Estimated by a model fitted to DFT

With estimated HSE06, we obtain for a single Zr vacancy as a nearest neighbour of the Na_i defect in monoclinic ZrO2 a binding energy (positive if they attract) (v_Zr(0) + Na_i(+1) → v_Zr–Na_i(+1)) of 1.68 eV.
Calculations on a nearest-neighbor pair of an extra, interstitial lithium atom and indium in place of one hafnium atom in ferroelectric orthorhombic HfO2 with surrogate HSE06 yield a binding energy with pair and constituents neutral of 5.39 eV.
Calculations on the C-on-In substitution and Se substituting for O on neighbouring sites in bixbyite In2O3 (Ia-3) with surrogate HSE06 (remark: shallow levels aren't counted) yield a E_C − ε(+5/+3) of 1.89 eV.
With ML-predicted r2SCAN, we obtain for H_int, q = -1 in Ga2O3 (β-phase) a migration enthalpy of 1.03 eV.
Calculations on the Ag-on-Si substitution directly beside the Zn-on-Si substitution in silicon with estimated HSE06 yield a binding energy evaluated at mid-gap of 1.69 eV.
Calculations on Al on C's site next to Se on C's site in 4H-SiC (P63mc) with surrogate HSE06 (remark: shallow levels aren't counted) yield a depth of the +1/0 level below the CBM of 0.28 eV.
With ML-estimated HSE06, we obtain for the C_O-Si_Al pair in θ-Al2O3 (remark: shallow levels aren't counted) a +4/+3 charge-state transition energy above the VBM of 1.08 eV.
With surrogate HSE06, we obtain for a complex of substitutional arsenic on the boron sublattice and silicon in place of one boron atom in zinc-blende BN a complex binding energy, As_B(+2) + Si_B(+1) → As_B–Si_B(+3) of -1.59 eV.